Output of a DFT surrogate for real and hypothetical materials (not first-principles results)

| compound | symmetry | method | bulk resistivity at room temperature [uOhm cm] |
|---|---|---|---|
| YbAl2Si2 | P-3m1 | ML-r²SCAN | 18.4 |
| rhombohedral sodium europium selenide NaEuSe₂ | R3̄m, No. 166 | ML-GGA-PBEsol | 71 |
| hexagonal platinum telluride Pt₂Te | P6₃/mmc, No. 194 | ML-PBEsol + SOC | 16.3 |
| orthorhombic tantalum germanide TaGe₉ | Cmmm, No. 65 | ML-r²SCAN | 42.6 |
| tetragonal Sc-Hf-Ta-Os compound Sc₂HfTaOs₄ | P4/mmm, No. 123 | ML-GGA-PBEsol | 3.57 |
| tetragonal Ba-Pt-In compound Ba₂Pt₂In | P4/mbm, No. 127 | ML-PBEsol + SOC | 79 |
| tetragonal Y-Pd-Cu compound Y₂PdCu | P4/mmm, No. 123 | ML-r²SCAN | 17.2 |
| orthorhombic titanium sulfide Ti₇S₈ | Amm2, No. 38 | ML-r²SCAN | 95 |
| rhombohedral Nd₅NSe₄ | R3̄m, No. 166 | ML-r²SCAN | 50 |
| tetragonal hafnium zirconium platinum carbide HfZrPt₄C₆ | I4̄m2, No. 119 | ML-r²SCAN | 37.0 |
| cubic Y-Pt compound YPt₃ | Pm3̄m, No. 221 | ML-PBEsol + SOC | 15.2 |
| tetragonal calcium cobalt gallium germanide Ca₂CoGa₄Ge₂ | I4/mmm, No. 139 | ML-r²SCAN | 38.9 |
| orthorhombic Co-Pt compound Co₅Pt | Cmmm, No. 65 | ML-GGA-PBEsol | 3.73 |
| tetragonal nickel gallium germanide NiGaGe | P4/nmm, No. 129 | ML-GGA-PBEsol | 10.2 |
| orthorhombic titanium iron germanide Ti₇Fe₈Ge₉ | Cmmm, No. 65 | ML-r²SCAN | 130 |
| DyMnCo2Rh2 | Pbcm | ML-PBEsol + SOC | 53 |
| orthorhombic Dy₃Ta₈Si₃SnPt₃ | Pnma, No. 62 | ML-r²SCAN | 112 |
| Sr7CaYb3Cd3In3 | Cmc21 | ML-r²SCAN | 87 |
| BaPd5P3 | Cmcm | ML-r²SCAN | 92 |
| ErNbAlIn5 | Pm | ML-GGA-PBEsol | 30.9 |
| MnBi | P2/c | ML-GGA-PBEsol | 29.7 |
| tetragonal lanthanum chromium silicide LaCr₄Si₈ | I4/mmm, No. 139 | ML-GGA-PBEsol | 98 |
| cubic V-Ni-Fe compound V₂NiFe | Fm3̄m, No. 225 | ML-GGA-PBEsol | 38.5 |
| tetragonal Hf-Mn-Sn compound HfMn₄Sn | I4/mmm, No. 139 | ML-r²SCAN | 83 |